Estimated by a model fitted to DFT

ML-estimated r2SCAN+rVV10 run on Pm-3m VRh3(110) on R-3c GaF3(01-12) (remark: this method failed a lab check: work of separation) finished: work of separation = 1.53 J/m²
ML-estimated r2SCAN+rVV10 run on P63/mcm Y5Ge3(0001) on I4/mmm In(101) finished: work of separation = 2.1 J/m²
ML-estimated r2SCAN+rVV10 run on V (110)/BaO (110) (rock salt type) (remark: this method failed a lab check: a work of adhesion's change between two substrates) finished: work of separation = 1.84 J/m²
ML-estimated r2SCAN+rVV10 run on film of WC (10-10) on CsPbF3 (110) (remark: this method failed a lab check: work of separation) finished: work of separation = 0.75 J/m²
ML-estimated r2SCAN+rVV10 run on film of CaZnF4 (112) on GaP (111)B finished: work of separation = 0.82 J/m²
ML-estimated r2SCAN+rVV10 run on P63/mmc Ru(10-11) on Pm-3m YbHg(110) finished: work of separation = 3.19 J/m²
ML-estimated r2SCAN+rVV10 run on film of Th (111) on CaCrO4 (110) (remark: this method failed a lab check: work of separation) finished: work of separation = 3.04 J/m²
ML-estimated r2SCAN+rVV10 run on film of HoTl (110) on Ti2GaN (0001) finished: work of separation = 3.16 J/m²
ML-estimated r2SCAN+rVV10 run on film of TiSi2 (010) (Fddd) on NbIr3 (111) finished: work of separation = 4.5 J/m²
ML-estimated r2SCAN+rVV10 run on film of Ag3Sn (100) on NdHg (111) finished: work of separation = 1.76 J/m²
ML-estimated r2SCAN+rVV10 run on film of YIr2 (100) on Ti3AlC2 (0001) finished: work of separation = 4.58 J/m²
ML-estimated r2SCAN+rVV10 run on Pm-3m NbO(110) on P63/mmc Ru2B3(10-10) finished: work of separation = 3.05 J/m²
ML-estimated r2SCAN+rVV10 run on P6222 NbGe2(10-11) on Pcca BiGaO3(001) (remark: this method failed a lab check: work of separation) finished: work of separation = 1.22 J/m²
ML-estimated r2SCAN+rVV10 run on film of SnS (100) on Ca2AsI (0001) finished: work of separation = 0.21 J/m²
ML-estimated r2SCAN+rVV10 run on film of InBi (001) on Li (100) finished: work of separation = 1.25 J/m²
ML-estimated r2SCAN+rVV10 run on film of Cu (110) on Sr4P2O (110) (remark: this method failed a lab check: work of separation) finished: work of separation = 1.46 J/m²
ML-estimated r2SCAN+rVV10 run on film of Be (0001) on Ir3Si4 (100) finished: work of separation = 2.8 J/m²
ML-estimated r2SCAN+rVV10 run on film of LiPb (10-11) on PtS (112) (remark: this method failed a lab check: work of separation) finished: work of separation = 2.27 J/m²
ML-estimated r2SCAN+rVV10 run on film of FeNi (100) on V2O5 (001) (remark: this method failed a lab check: work of separation) finished: work of separation = 2.72 J/m²
ML-estimated r2SCAN+rVV10 run on film of PtCoO2 (11-20) on Mn2Au (110) finished: work of separation = 2.83 J/m²
ML-estimated r2SCAN+rVV10 run on In(101) on LiCl(110) (rock salt structure) (remark: this method failed a lab check: a work of adhesion's change between two substrates) finished: work of separation = 0.31 J/m²
ML-estimated r2SCAN+rVV10 run on film of RuB2 (110) on TiTe2 (0001) finished: work of separation = 0.83 J/m²
ML-estimated r2SCAN+rVV10 run on P63/m Ti3Se4(10-10) on Fm-3m Co2FeAl(110) finished: work of separation = 2.04 J/m²
ML-estimated r2SCAN+rVV10 run on film of ErMg (100) on ScGe (111) finished: work of separation = 2.2 J/m²
ML-estimated r2SCAN+rVV10 run on Na(110) on TiO2(001) (brookite structure) (remark: this method failed a lab check: a work of adhesion's change between two substrates) finished: work of separation = 1.15 J/m²
ML-estimated r2SCAN+rVV10 run on film of Hf3Si2 (110) on Bi2Ir2O7 (110) finished: work of separation = 6.36 J/m²
ML-estimated r2SCAN+rVV10 run on film of PrNbO4 (22-1) on K2PdCl4 (100) finished: work of separation = 0.48 J/m²
ML-estimated r2SCAN+rVV10 run on film of FeNi3 (100) on fcc Co (110) finished: work of separation = 4.65 J/m²
ML-estimated r2SCAN+rVV10 run on film of WC (11-20) on DyCl3 (021) (remark: this method failed a lab check: work of separation) finished: work of separation = 0.93 J/m²
ML-estimated r2SCAN+rVV10 run on film of CaHCl (001) on NaMgF3 (010) finished: work of separation = 0.42 J/m²
ML-estimated r2SCAN+rVV10 run on film of ScGe (111) on hexagonal C (0001) finished: work of separation = 0.31 J/m²
ML-estimated r2SCAN+rVV10 run on film of Pt (110) on LiZnN (110) (remark: this method failed a lab check: work of separation) finished: work of separation = 2.9 J/m²